# Surrogate-model predictions for known or invented materials

Ni4P2Sc (R-3m); ML-r²SCAN; bulk modulus K: 178 GPa
BiInIrNaRu2Ti3 (I-4m2); ML-r²SCAN; bulk modulus K: 97 GPa
Al6Co6FeIn6Mn (P21/m); ML-r2SCAN+rVV10; bulk modulus K: 107 GPa
Au3La2Sn (Pmm2); ML-r²SCAN; bulk modulus K: 78 GPa